Surrogate-model predictions

Diffusion of interstitial barium in 4H-carborundum (doubly positive) was studied in estimated DFT-r2SCAN, where its migration barrier equals 2.34 eV. As on Hf's site next to interstitial N in monoclinic HfO2 (space group P21/c) was studied in ML-predicted DFT-HSE06 (remark: shallow levels aren't counted), where its (2+/0) defect level below the bottom of the conduction band equals 3.45 eV. A defect pair of copper at an interstitial site and a titanium-for-aluminum substitution in corundum (aluminium oxide) was studied in estimated DFT-HSE06 (remark: shallow levels aren't counted), where its (+/0) defect level above the top of the valence band equals 5.34 eV.